Estimates from a network trained on simulations (not calculations)

## Ti2AlN(0001) [P63/mmc] on Cu2CdGeTe4(110) [I-42m]
ML-r²SCAN+rVV10 with HSE06 band edges results
remark: this method failed a lab check
Schottky barrier height for electrons: 0.2 eV

## TaN(10-11) [P-62m] on ZnIn2Te4(100) [I-4]
ML-r²SCAN+rVV10 with HSE06 band edges results
remark: this method failed a lab check
Schottky barrier height for electrons: 0.8 eV

## NbSb2(10-1) [C2/m] on Cu3AsS4(010) [Pmn21]
ML-r²SCAN+rVV10 with HSE06 band edges results
remark: this method failed a lab check
Schottky barrier height for electrons: 0.5 eV

## Zr3O(0001) [R-3c] on ZnS(110) [F-43m]
ML-r²SCAN+rVV10 with HSE06 band edges results
remark: this method failed a lab check
Schottky barrier height for electrons: 0.8 eV